rhombohedral strontium zirconium oxide [R-3, #148], (0001) facet, from the bulk band edges; ML-HSE06; VBM depth below vacuum 4.39 eV
C14H12CdO7 [Ima2], (231) surface, from the bulk band edges; ML-HSE06; VBM depth below vacuum 6.71 eV
orthorhombic NaScSiO4 [Pnma, #62], (100) facet, from the bulk band edges; ML-HSE06; VBM depth below vacuum 5.62 eV
orthorhombic CaLa2O4 [Pnma, #62], (121) facet, from the bulk band edges; ML-r²SCAN; VBM depth below vacuum 4.96 eV